{"compound": "Cu3Au(111)/1L-MoS2 junction", "method": "ML-r²SCAN+rVV10", "work per unit area to rigidly separate the interface [J/m^2]": 0.8}
{"compound": "monolayer GeSe on Cu(100)", "method": "ML-r²SCAN+rVV10", "work per unit area to rigidly separate the interface [J/m^2]": 1.3}
{"compound": "monolayer ZrS3 on Mo(110)", "method": "ML-r²SCAN+rVV10", "work per unit area to rigidly separate the interface [J/m^2]": 5.0}
{"compound": "monolayer BiOI on NiTe2", "method": "ML-r²SCAN+rVV10", "work per unit area to rigidly separate the interface [J/m^2]": 0.2}
{"compound": "aluminum(100)/1L-PdSe2 junction", "method": "ML-r²SCAN+rVV10", "work per unit area to rigidly separate the interface [J/m^2]": 3.7}
{"compound": "ruthenium aluminide (110)/1L-GaSe junction", "method": "ML-r²SCAN+rVV10", "work per unit area to rigidly separate the interface [J/m^2]": 1.1}
{"compound": "yttrium(10-10)/1L-SnO junction", "method": "ML-r²SCAN+rVV10", "work per unit area to rigidly separate the interface [J/m^2]": 1.7}
{"compound": "vanadium diselenide/1L-GaS junction", "method": "ML-r²SCAN+rVV10", "work per unit area to rigidly separate the interface [J/m^2]": 0.3}
{"compound": "niobium nitride (100)/1L-PbI2 junction", "method": "ML-r²SCAN+rVV10", "work per unit area to rigidly separate the interface [J/m^2]": 1.0}
{"compound": "vanadium disulfide/1L-PdSe2 junction", "method": "ML-r²SCAN+rVV10", "work per unit area to rigidly separate the interface [J/m^2]": 0.3}
{"compound": "lead(100)/1L-HfS2 junction", "method": "ML-r²SCAN+rVV10", "work per unit area to rigidly separate the interface [J/m^2]": 0.4}
{"compound": "tungsten(111)/1L-MoSe2 junction", "method": "ML-r²SCAN+rVV10", "work per unit area to rigidly separate the interface [J/m^2]": 1.7}
{"compound": "nickel disilicide (111)/1L-ZrS2 junction", "method": "ML-r²SCAN+rVV10", "work per unit area to rigidly separate the interface [J/m^2]": 0.7}
{"compound": "monolayer PtS2 on Au(100)", "method": "ML-r²SCAN+rVV10", "work per unit area to rigidly separate the interface [J/m^2]": 0.9}
{"compound": "monolayer SnS on RuO2(110)", "method": "ML-r²SCAN+rVV10", "work per unit area to rigidly separate the interface [J/m^2]": 1.9}
{"compound": "osmium(0001)/1L-PtTe2 junction", "method": "ML-r²SCAN+rVV10", "work per unit area to rigidly separate the interface [J/m^2]": 1.8}
{"compound": "monolayer PtS2 on Zn(10-10)", "method": "ML-r²SCAN+rVV10", "work per unit area to rigidly separate the interface [J/m^2]": 0.5}
{"compound": "molybdenum disilicide (110)/1L-WS2 junction", "method": "ML-r²SCAN+rVV10", "work per unit area to rigidly separate the interface [J/m^2]": 0.7}
{"compound": "monolayer α-In2Se3 (octahedral In down) on Ni(100)", "method": "ML-r²SCAN+rVV10", "work per unit area to rigidly separate the interface [J/m^2]": 4.3}
{"compound": "cobalt(10-10)/1L-phosphorene junction", "method": "ML-r²SCAN+rVV10", "work per unit area to rigidly separate the interface [J/m^2]": 3.8}
{"compound": "bismuth(0001)/1L-ZrSe2 junction", "method": "ML-r²SCAN+rVV10", "work per unit area to rigidly separate the interface [J/m^2]": 0.3}
{"compound": "silver(111)/1L-ZrS3 junction", "method": "ML-r²SCAN+rVV10", "work per unit area to rigidly separate the interface [J/m^2]": 0.7}
{"compound": "PdBi2/1L-PtTe2 junction", "method": "ML-r²SCAN+rVV10", "work per unit area to rigidly separate the interface [J/m^2]": 0.5}
{"compound": "CuZn(110)/1L-PdSe2 junction", "method": "ML-r²SCAN+rVV10", "work per unit area to rigidly separate the interface [J/m^2]": 1.9}
{"compound": "thallium(0001)/1L-WSSe (S side down) junction", "method": "ML-r²SCAN+rVV10", "work per unit area to rigidly separate the interface [J/m^2]": 0.5}
{"compound": "monolayer MoTe2 on CoSi2(111)", "method": "ML-r²SCAN+rVV10", "work per unit area to rigidly separate the interface [J/m^2]": 0.4}
{"compound": "titanium carbide (100)/1L-BiOBr junction", "method": "ML-r²SCAN+rVV10", "work per unit area to rigidly separate the interface [J/m^2]": 0.3}
{"compound": "monolayer HfS2 on Mg(10-10)", "method": "ML-r²SCAN+rVV10", "work per unit area to rigidly separate the interface [J/m^2]": 0.8}
{"compound": "Td-WTe2/1L-GaS junction", "method": "ML-r²SCAN+rVV10", "work per unit area to rigidly separate the interface [J/m^2]": 0.2}
{"compound": "nickel disilicide (110)/1L-Sb2Te3 junction", "method": "ML-r²SCAN+rVV10", "work per unit area to rigidly separate the interface [J/m^2]": 0.6}
{"compound": "zirconium silicon sulfide/1L-PbI2 junction", "method": "ML-r²SCAN+rVV10", "work per unit area to rigidly separate the interface [J/m^2]": 0.2}